Formula & Method & Interfacial energy σ [J/m²] \\
\hline
Si (111) with a VZn$_{3}$ overlayer & ML-r²SCAN & 0.82 \\
InP (110) with a PtBi overlayer & ML-r²SCAN & 0.46 \\
Ge (001) with a Ti$_{2}$N overlayer & ML-r²SCAN & 1.09 \\
Ga$_{2}$AsP (110) with a Zr$_{2}$Rh overlayer & ML-r²SCAN & -0.36 \\
CdSe (000$\bar{1}$) with a MoAl$_{5}$ overlayer & ML-r²SCAN & 0.69 \\
c-BN (110) with a Mo$_{2}$C overlayer & ML-r²SCAN & 4.16 \\
c-BN (001) with a ZrCr$_{2}$ overlayer & ML-r²SCAN & 2.97 \\
NbPt2 on GaN(000-1) & ML-r²SCAN & 1.87 \\
Ge (111) with a La$_{4}$Sb$_{3}$ overlayer & ML-r²SCAN & -0.09 \\
6H-SiC (000$\bar{1}$) with an YPb$_{3}$ overlayer & ML-r²SCAN & 1.34 \\
AuSn on AlP(001) & ML-r²SCAN & 0.81 \\
Si (001) with a WNi$_{4}$ overlayer, with interfacial S & ML-r²SCAN & -0.35 \\
YNi3 on β-Ga2O3(100) & ML-r²SCAN & -2.63 \\
AlGaN$_{2}$ (0001) with a VSi$_{2}$ overlayer & ML-r²SCAN & 1.90 \\
H-terminated diamond (111) with a CrP$_{2}$ overlayer & ML-r²SCAN & 0.65 \\
diamond (111) with a Zr$_{3}$Au overlayer & ML-r²SCAN & 2.51 \\